Machine-learning estimates, not calculations

With ML-estimated r²SCAN+rVV10, we obtain for Y2BiO2 (101) [I4/mmm]/HoHg (100) [Pm-3m] a W_sep of 2.26 J/m^2.
Calculations on Fe3O4 (100) [Fd-3m]/RuP2 (101) [Pnnm] with ML-estimated r²SCAN+rVV10 (remark: this method failed a lab check: work of separation) yield a W_sep of 1.93 J/m^2.
Calculations on Pd2Si (0001) [P-62m]/Zr3Te (101) [I-4] with ML-estimated r²SCAN+rVV10 yield a W_sep of 3.14 J/m^2.
Calculations on MnPt (101) [P4/mmm]/NbGa3 (101) [I4/mmm] with ML-estimated r²SCAN+rVV10 yield a W_sep of 3.28 J/m^2.
With ML-estimated r²SCAN+rVV10, we obtain for SrSn (010) [Cmcm]/ZrSi2 (001) [Cmcm] a W_sep of 1.01 J/m^2.
With ML-estimated r²SCAN+rVV10, we obtain for SiC (111)B [F-43m]/FeAs2 (001) [Pnnm] a W_sep of 2.85 J/m^2.
With ML-estimated r²SCAN+rVV10, we obtain for Ca (111) [Fm-3m]/NdCd (100) [Pm-3m] a W_sep of 1.54 J/m^2.
With ML-estimated r²SCAN+rVV10, we obtain for ScSi (010) [Cmcm]/CaSO4 (100) [Cmcm] (remark: this method failed a lab check: work of separation) a W_sep of 0.66 J/m^2.
With ML-estimated r²SCAN+rVV10, we obtain for BiGaO3 (100) [Pcca]/CuBS2 (101) [I-42d] a W_sep of 1.02 J/m^2.
With ML-estimated r²SCAN+rVV10, we obtain for the BaO (110)–Cr (110) interface (remark: this method failed a lab check: a work of adhesion's change between two substrates) a W_sep of 1.56 J/m^2.
Calculations on Fm-3m Ag(110) on Fm-3m KH(100) with ML-estimated r²SCAN+rVV10 (remark: this method failed a lab check: work of separation) yield a W_sep of 0.69 J/m^2.
Calculations on R-3m Ba3As2O8(01-12) on Pnma LaCrO3(001) with ML-estimated r²SCAN+rVV10 yield a W_sep of 1.18 J/m^2.
Calculations on Pm-3m YPt3(100) on Cmce CoGe2(110) with ML-estimated r²SCAN+rVV10 yield a W_sep of 3.92 J/m^2.
With ML-estimated r²SCAN+rVV10, we obtain for Mo2C (010) [Pbcn]/TiIr3 (111) [Pm-3m] a W_sep of 5.08 J/m^2.
Calculations on TiIr3 (111) [Pm-3m]/FePt (101) [P4/mmm] with ML-estimated r²SCAN+rVV10 yield a W_sep of 4.87 J/m^2.
Calculations on TiTc (100) [Pm-3m]/RbLaO2 (0001) [R-3m] with ML-estimated r²SCAN+rVV10 (remark: this method failed a lab check: work of separation) yield a W_sep of 0.46 J/m^2.